A fitted model's guesses for known or invented materials (not first-principles results).

ζ-Fe2N-type vanadium hemicarbide | ML-DFT-r2SCAN | DOS-weighted average phonon frequency ωav: 392 cm-1
thallium strontium fluoride TlSrF3 (P63/mmc) | ML-r2SCAN+U | DOS-weighted average phonon frequency ωav: 163 cm-1